Machine-learning estimates, not calculations

P-3m1 Ni2In3(01-11) on Fd-3m Si(110); estimated r²SCAN+rVV10 (remark: this method failed a lab check: work of separation); work of separation 2.02 J m⁻²
I4/mmm Ba2HfS4(101) on P4mm BaTiO3(100); estimated r²SCAN+rVV10; work of separation 0.84 J m⁻²
RuAl(110)–RuSi(110) interface; estimated r²SCAN+rVV10 (remark: this method has passed no lab check, and failed one on pairs that react); work of separation 4.42 J m⁻²
rhombohedral MoB₂(101̄4) grown on hexagonal Ta₂GaC(0001); estimated r²SCAN+rVV10; work of separation 5.14 J m⁻²
Pm-3m NbO(110) on P21/m HfS3(001); estimated r²SCAN+rVV10 (remark: this method failed a lab check: work of separation); work of separation 1.56 J m⁻²
R-3m RbLaO2(0001) on Fm-3m SnTe(100); estimated r²SCAN+rVV10; work of separation 0.24 J m⁻²
CaF2-type NiSi₂(111) grown on orthorhombic TiSi(001); estimated r²SCAN+rVV10; work of separation 2.89 J m⁻²
Al3Sc(111) on TaB(111) (CrB structure); estimated r²SCAN+rVV10 (remark: this method has passed no lab check, and failed one on pairs that react); work of separation 3.29 J m⁻²
Sr(111)–SrMoO₄(112) interface; estimated r²SCAN+rVV10 (remark: this method failed a lab check: a work of adhesion's change between two substrates); work of separation 0.91 J m⁻²
cubic VN(100) grown on orthorhombic Ag₃Sn(100); estimated r²SCAN+rVV10; work of separation 1.1 J m⁻²
tetragonal Mo₅Si₃(110) grown on tetragonal CuAu(101); estimated r²SCAN+rVV10; work of separation 3.16 J m⁻²
L12 VRh₃(100) grown on cubic BaSnO₃(100); estimated r²SCAN+rVV10 (remark: this method failed a lab check: work of separation); work of separation 2.81 J m⁻²